Surrogate-model predictions

Q: What does ML-predicted r²SCAN+rVV10 give for Fm-3m CoSi2(110) on Pm-3m YbHg(100)?
A: The W_sep is 2.9 J m-2.